# Output of a DFT surrogate for real and hypothetical materials

Q: What does ML-r²SCAN+rVV10 give for Ba4Te3Se (Pmmm)?
A: The E$_{coh}$ (SOC) is 4.4 eV atom⁻¹.

Q: What does ML-r²SCAN+U give for Cu$_3$Gd$_3$K$_2$CsO$_9$ (R3m, rhombohedral)?
A: The vib. free energy (100 K) is 45 meV atom⁻¹.